Machine-learning estimates, not calculations

Crystal; Method; Remark; Result
tetragonal NbPd₃(001) on a hexagonal Ti(101̄1) substrate; estimated r²SCAN+rVV10; -; work of separation (WoS) 5.03 J m⁻²
cubic V₃Si(100) on a cubic Li₃Sb(100) substrate; estimated r²SCAN+rVV10; this method failed a lab check: work of separation; work of separation (WoS) 1.71 J m⁻²
cubic LaTe(100) on a cubic BAs(100) substrate; estimated r²SCAN+rVV10; this method failed a lab check: work of separation; work of separation (WoS) 1.67 J m⁻²
cubic HoTl(111) on a cubic Nb(111) substrate; estimated r²SCAN+rVV10; -; work of separation (WoS) 2.99 J m⁻²
cubic Cr₃Si(100) on a tetragonal MnAl(001) substrate; estimated r²SCAN+rVV10; -; work of separation (WoS) 5 J m⁻²
cubic TaN(100) on a cubic TbHg(110) substrate; estimated r²SCAN+rVV10; -; work of separation (WoS) 2.28 J m⁻²
cubic TiW(110) [bcc (110)] on a cubic YH₂(111) substrate; estimated r²SCAN+rVV10; -; work of separation (WoS) 2.27 J m⁻²
cubic Ag(111) on an orthorhombic OsSb₂(010) substrate; estimated r²SCAN+rVV10; this method failed a lab check: work of separation; work of separation (WoS) 1.35 J m⁻²
Tl(0001)/Ti-terminated Mn5Si3-type Ti₅Si₃(101̄1) stack; estimated r²SCAN+rVV10; this method has passed no lab check, and failed one on pairs that react; interfacial cleavage energy 1.8 J m⁻²
trigonal Ta₂N(101̄0) on a cubic YPt₂(110) substrate; estimated r²SCAN+rVV10; -; work of separation (WoS) 3.51 J m⁻²
cubic VIr₃(111) on a cubic ZrIr₃(111) substrate; estimated r²SCAN+rVV10; -; work of separation (WoS) 6.19 J m⁻²
orthorhombic Cu₃Sn(001) on a tetragonal TiAl(001) substrate; estimated r²SCAN+rVV10; -; work of separation (WoS) 3.59 J m⁻²
hexagonal YB₂(101̄1) on a cubic CdTe(111)B substrate; estimated r²SCAN+rVV10; this method failed a lab check: work of separation; work of separation (WoS) 1.42 J m⁻²
hexagonal Zr(0001) on a trigonal HfS₂(0001) substrate; estimated r²SCAN+rVV10; this method failed a lab check: work of separation; work of separation (WoS) 2.02 J m⁻²
trigonal La₂O₃(0001) on a rhombohedral GaGeTe(0001) substrate; estimated r²SCAN+rVV10; -; work of separation (WoS) 0.41 J m⁻²
P21/m HfTe3(001) on P63/mmc Tm(10-10); estimated r²SCAN+rVV10; -; work of separation (WoS) 2.16 J m⁻²
cubic ScPt(111) on a hexagonal Ti₂GaC(0001) substrate; estimated r²SCAN+rVV10; -; work of separation (WoS) 3.71 J m⁻²
cubic TiC(100) on a tetragonal Mo₅Ge₃(100) substrate; estimated r²SCAN+rVV10; -; work of separation (WoS) 1.91 J m⁻²
cubic K(110) on a tetragonal Ba₃SiO₅(112) substrate; estimated r²SCAN+rVV10; this method failed a lab check: work of separation; work of separation (WoS) 0.5 J m⁻²
cubic TiN(100) on a hexagonal Os(0001) substrate; estimated r²SCAN+rVV10; -; work of separation (WoS) 2.75 J m⁻²
tetragonal TaO₂(100) on an orthorhombic Ca₃Ti₂O₇(110) substrate; estimated r²SCAN+rVV10; this method failed a lab check: work of separation; work of separation (WoS) 1.16 J m⁻²
hexagonal Cr₂AlC(0001) on a rhombohedral B(101̄1) substrate; estimated r²SCAN+rVV10; this method failed a lab check: work of separation; work of separation (WoS) 4.94 J m⁻²
cubic BaNbO₃(100) on an orthorhombic CuTe(001) substrate; estimated r²SCAN+rVV10; -; work of separation (WoS) 1.24 J m⁻²
Ru(0001) on PtSi(210) (MnP structure); estimated r²SCAN+rVV10; this method has passed no lab check, and failed one on pairs that react; interfacial cleavage energy 3.34 J m⁻²